Estimates from a network trained on simulations for possibly hypothetical materials.

When the junction between YScO$_3$ and NaNbO$_3$ (substrate: GdScO$_3$(001)) is calculated with an ML model of a dielectric-dependent hybrid with spin–orbit coupling (remark: this method failed a lab check), the VBO (first layer − the second layer) is -0.06 eV.

We ran an ML model of a dielectric-dependent hybrid with spin–orbit coupling on Ba0.5Pb0.5SnO3/Ca0.5Pb0.5HfO3 on Sr0.5Ca0.5Zr0.5Ti0.5O3(001) (remark: this method failed a lab check) and found that its VBO (first layer − the second layer) is -1.10 eV.

When the junction between KSb$_{0.5}$Nb$_{0.5}$O$_3$ and AgSbO$_3$ (substrate: AgSbO$_3$(001)) is calculated with an ML model of a dielectric-dependent hybrid with spin–orbit coupling (remark: this method failed a lab check), the VBO (first layer − the second layer) is -1.07 eV.

When the junction between BiSc$_{0.25}$Al$_{0.75}$O$_3$ and PbSnO$_3$ (substrate: BaZr$_{0.75}$Sn$_{0.25}$O$_3$(001)) is calculated with an ML model of a dielectric-dependent hybrid with spin–orbit coupling (remark: this method failed a lab check), the VBO (first layer − the second layer) is 0.12 eV.

We ran an ML model of a dielectric-dependent hybrid with spin–orbit coupling on the junction between Ca$_{0.5}$Pb$_{0.5}$Zr$_{0.25}$Hf$_{0.75}$O$_3$ and KTaO$_3$ (substrate: K$_{0.5}$Na$_{0.5}$TaO$_3$(001)) (remark: this method failed a lab check) and found that its VBO (first layer − the second layer) is 1.21 eV.

When the junction between β-AlGa$_{0.75}$In$_{0.25}$O$_3$ and β-Al$_{1.25}$In$_{0.25}$Ga$_{0.5}$O$_3$ (substrate: β-Al$_{0.5}$Ga$_{1.5}$O$_3$(001)) is calculated with an ML model of a dielectric-dependent hybrid with spin–orbit coupling (remark: this method failed a lab check), the VBO (first layer − the second layer) is 0.09 eV.

We ran an ML model of a dielectric-dependent hybrid with spin–orbit coupling on the junction between β-Ga$_{0.5}$Al$_{1.5}$O$_3$ and β-Al$_{0.25}$In$_{0.25}$Ga$_{1.5}$O$_3$ (substrate: β-Al$_{0.5}$Ga$_{1.5}$O$_3$(010)) (remark: this method failed a lab check) and found that its VBO (first layer − the second layer) is -0.16 eV.

When β-Al1.25Ga0.75O3/β-In0.25Ga1.75O3 on β-Al0.25In0.25Ga1.5O3(001) is calculated with an ML model of a dielectric-dependent hybrid with spin–orbit coupling (remark: this method failed a lab check), the VBO (first layer − the second layer) is -0.16 eV.